# Predictions of a model fitted to DFT for materials that may not exist

[ML-r2SCAN] CsBe4(SbO3)3 [Pnma]: valence-band density-of-states effective mass = 5.6 mₑ
[ML-r2SCAN] Cs3LiRuO4 [C2/c]: Weiss temperature θW = -17 K
[ML-r2SCAN+rVV10 shifted to the HSE06 gap] Cd3SeS2 [Fdd2]: photovoltaic efficiency limit of a 0.5 μm film from direct optical transitions = 23.5 %
[ML-r2SCAN] Ca2MnRh3 [R-3m]: σ_abs/V for a small spherical nanoparticle in water at λ = 700–1350 nm = 4.21 μm²/μm³
[ML-r2SCAN+rVV10 with HSE06 band edges] cadmium(II) telluride [F-43m], Y dopant on a Cd site (YCd), Δμ at the growth limit of lowest defect ΔHf (remark: further charges may be stable): E_form at the VBM (q = +1) = 0.02 eV
[ML-r2SCAN and HSE06] La4Ti3O8S4 [C2]: largest longitudinal piezoelectric voltage constant = 59 mV m/N
[ML-r2SCAN] Rh2CuSb [I4/mmm]: spin polarisation of the current = 20 %
[ML-r2SCAN] Ba3Ir4Ge16 [I4/mmm]: Young's modulus (Y) = 75 GPa